Estimates from a network trained on simulations for possibly hypothetical materials:

Task: estimate the ML-r2SCAN+rVV10 shifted to the HSE06 gap result for C₄H₆N₂O₄Se [#2].
Answer: birefringence at 589 nm 0.3

Q: What does ML-r2SCAN+rVV10 shifted to the HSE06 gap give for Fe5H11C5SeN3O2 [Iba2]?
A: The birefringence at 589 nm is 0.3.

Task: estimate the ML-r2SCAN shifted to the HSE06 gap result for K₂Ca₂Si₂O₇ [#162].
Answer: birefringence at 589 nm 0.011

Q: What does ML-r2SCAN+rVV10 shifted to the HSE06 gap give for K₆ScSb₃ [#11]?
A: The birefringence at 589 nm is 0.5.

Q: What does ML-r2SCAN+rVV10 shifted to the HSE06 gap give for CsAgPbCl₆ [#163]?
A: The birefringence at 589 nm is 0.14.

Task: estimate the ML-r2SCAN+rVV10 shifted to the HSE06 gap result for GeAsO [#52].
Answer: birefringence at 589 nm 0.23

Q: What does ML-r2SCAN shifted to the HSE06 gap give for La₂Hf₂O₅Se₂ [#139]?
A: The birefringence at 589 nm is 0.03.

Q: What does ML-r2SCAN shifted to the HSE06 gap give for K₂Ba₃Ti₃O₁₀ [#2]?
A: The birefringence at 589 nm is 0.06.

Task: estimate the ML-r2SCAN+rVV10 shifted to the HSE06 gap result for ScOF (scandium oxyfluoride) [#84].
Answer: birefringence at 589 nm 0.08

Task: estimate the ML-r2SCAN shifted to the HSE06 gap result for SbIrSe [P21/c].
Answer: birefringence at 589 nm 0.3

Q: What does ML-r2SCAN+rVV10 shifted to the HSE06 gap give for P₁₂H₁₅ClO₃S [#5]?
A: The birefringence at 589 nm is 0.13.

Q: What does ML-r2SCAN shifted to the HSE06 gap give for Sr2Na2NpO4 [C2/m]?
A: The birefringence at 589 nm is 0.7.